Estimates, from a fitted model

For each compound: ML-estimated bandgap [electron-volts]; ML-estimated volume per atom [Å³]; ML-estimated formation enthalpy [eV/atom]; ML-estimated Debye temperature [K]; ML-estimated polycrystalline bulk modulus [gigapascals]
Si(Bi3S5)4: 1.36 24.7 -0.38 186 39
GaLiSe6Si2: 2.88 24.2 -0.79 233 33
Br6Cs2NaV: 2.18 32.9 -1.71 138 16
Sr0.4Pb0.6HgGeSe4 [Ama2]: 1.85 27.2 -0.55 163 33
Al1.85Cu0.67Se2.33: 2.13 22.6 -0.83 270 58
Mg3Sb1.8Bi0.2: 0.58 26.4 -0.48 219 40
Ba1.8Sr0.2Ge: 0.56 38.3 -0.58 161 26
Bi0.4Sb1.6Te2S: 0.34 29.9 -0.18 183 42
Bi6Ge3O17Rb4: 3.09 16.99 -1.64 258 51
Cu3NbS3.35Se0.65 [#215]: 2.45 20.4 -0.69 286 45
BiSe3Sn: 0.54 27.8 -0.39 180 41
Mn0.9Fe0.1O: 3.44 11.18 -1.95 491 140
Cu1.92O0.78N0.282H0.018: 2.06 12.82 -0.31 241 100
Mo0.8W0.2O3: 2.71 13.46 -1.98 361 49
Cs2SnI5.93Br0.07: 1.31 44.2 -1.07 98.9 10
HCl0.2F0.8: 9.72 11.98 -1.38 217 8
B2GaN3: 5.20 8.24 -1.02 997 260
LaTe0.02Ti0.98O3: 0.15 12.50 -3.55 456 150
GdPrS3Te3Zn3: 1.43 25.1 -1.30 226 53
CsAl0.99Cr0.01F4: 8.02 16.06 -3.69 306 38
AgS2Sc: 2.07 19.86 -1.43 264 69
zinc nitride fluoride [#33]: 3.22 13.31 -1.14 381 100
HgSe8Ta2: 0.74 24.0 -0.56 173 37
KY0.9Tb0.1S2: 3.92 25.6 -2.18 322 47
CoI2KO9V: 2.11 14.98 -1.25 278 36
Cd0.68Hg0.32Te: 0.70 33.5 -0.39 150 40
InO8RbSe3: 4.49 16.44 -1.31 241 27
KO4PPb [#33]: 4.39 15.74 -2.23 273 34
CuGa0.45Cr0.55O2: 2.95 11.03 -1.68 465 170
As2GeNa2S6: 2.24 23.5 -0.62 225 21
CdSn0.05Si0.95P2: 2.18 21.2 -0.27 357 90
Sr0.64Ca0.36O: 6.02 15.86 -3.16 480 100